Estimated by a model fitted to DFT

compound  space group  case  theory  result
alpha-quartz silicon dioxide  -  P dopant on a Si site next to a vanadium interstitial defect  ML-HSE06 hybrid DFT  pair binding energy for Fermi energy at the valence band edge (positive if bound) -1.81 eV
HfO2  Pca21  C_O-I_O pair  estimated HSE06  energy gain upon C_O(+6) + I_O(+1) → C_O–I_O(+7) -0.4 eV
cubic BAs  F-43m  Be_B substitutional defect next to the O_As substitutional defect  ML-predicted HSE06  binding energy for all-neutral constituents 2.44 eV
wurtzite AlN  -  substitutional Si on the N sublattice paired with a Mn atom at an interstitial site  surrogate HSE06  binding energy (positive if they attract) (Fermi level at mid-gap) 1.85 eV
bulk 2H-MoS2  -  Ni at an interstitial site as a nearest neighbour of Ni on the Mo sublattice  ML-estimated HSE06  binding energy (positive if they attract) (Ni_Mo(-3) + Ni_i(0) → Ni_Mo–Ni_i(-3)) 1.06 eV
silicon  -  interstitial iron paired with a sodium atom at an interstitial site  estimated HSE06  binding energy with the Fermi level at the conduction band's bottom 0.15 eV
α-Al2O3  -  Ag on Al's site next to a vacancy of O  surrogate HSE06  binding energy evaluated at mid-gap 2.51 eV
4H-SiC  -  Be-on-Si substitution as a nearest neighbour of the Fe_i defect  surrogate HSE06  binding energy (positive if they attract) (Be_Si(-1) + Fe_i(+1) → Be_Si–Fe_i(0)) 2.56 eV
zinc-blende InP  F-43m  Ga on In's site next to a vacancy of P  estimated HSE06  binding energy of the neutral pair 0.19 eV
diamond (carbon)  -  complex of an interstitial Cr atom and an interstitial vanadium atom  surrogate HSE  binding energy (positive if they attract) (Cr_i(+1) + vanadium_i(0) → Cr_i–vanadium_i(+1)) 3.12 eV
zinc-blende GaP  -  carbon in place of one gallium atom next to niobium in place of one gallium atom  surrogate HSE06  binding energy for C_Ga(+1) + Nb_Ga(+1) → C_Ga–Nb_Ga(+2) -0.04 eV
β-Ga2O3  -  Zn_Ga substitutional defect and an interstitial Na atom side by side  surrogate HSE06  binding energy (Fermi level at the conduction band's bottom) 0.72 eV